{"formula": "La2OTe", "sg": "R-3m", "xc": "ML-r2SCAN", "mean interband ε″ (800–2500 nm)": 23.9}
{"formula": "Zr2Co3Ru", "sg": "P63/mmc, hexagonal", "xc": "ML-r2SCAN", "mean interband ε″ (800–2500 nm)": 55.9}